Estimates for ideal, clean interfaces

Q: What does ML-r2SCAN+rVV10 give for AlN (11-20) (P6₃mc) covered by LiPb (01-12) (R-3m) (remark: this method failed a lab check: work of separation)?
A: The ideal work of separation (W_sep) is 0.95 J m⁻².

Task: estimate the ML-r2SCAN+rVV10 result for P4/mmm MnPt(101) on P42/mnm TaO2(110).
Answer: ideal work of separation (W_sep) 1.64 J m⁻²

Task: estimate the ML-r2SCAN+rVV10 result for BiSe₂ (100) (C2/m) covered by CuInSe₂ (110) (I-42d).
Answer: ideal work of separation (W_sep) 0.7 J m⁻²

Task: estimate the ML-r2SCAN+rVV10 result for Sr₂GeSe₄ (010) (Ama2) covered by CuCl (110) (F-43m).
Answer: ideal work of separation (W_sep) 0.55 J m⁻²

Q: What does ML-r2SCAN+rVV10 give for SrTe (100) (Fm-3m) covered by La₂Sn₂O₇ (100) (Fd-3m)?
A: The ideal work of separation (W_sep) is 1.29 J m⁻².

Q: What does ML-r2SCAN+rVV10 give for BeF₂ (10-11) (P3₁21) covered by Rh (110) (Fm-3m) (remark: this method failed a lab check: work of separation)?
A: The ideal work of separation (W_sep) is 0.71 J m⁻².

Q: What does ML-r2SCAN+rVV10 give for CaTi₂O₄ (001) (Cmcm) covered by NbGa₃ (101) (I4/mmm)?
A: The ideal work of separation (W_sep) is 1.48 J m⁻².

Task: estimate the ML-r2SCAN+rVV10 result for GaSb (111)B (F-43m) covered by TmTl (111) (Pm-3m) (remark: this method failed a lab check: work of separation).
Answer: ideal work of separation (W_sep) 2.12 J m⁻²